These calculated values have been blurred a little, so none is exact

| Compound | Symmetry | System | Functional | Remark | Acceptor level (1−/0) above E$_v$ [eV] |
|---|---|---|---|---|---|
| h-BN | P63/mmc | Al on B's site next to a vacancy of N | approximate DFT-HSE06 | Al_B–v_N(-1) has rearranged away from the named sites | 4.26 |